Properties predicted by machine learning for possibly hypothetical materials (not simulated directly):

Calculations on VN on AlAs(110) with ML-r²SCAN yield an interface energy of 0.90 J/m².
Calculations on Ti2In5 on top of AlGaN2(000-1) with ML-r²SCAN yield an interface energy of 0.75 J/m².
Calculations on TiSb2 on AlN(0001) with ML-r²SCAN yield an interface energy of 1.95 J/m².
Calculations on Ta3B4 on top of 4H-SiC(000-1) with ML-r²SCAN yield an interface energy of 2.22 J/m².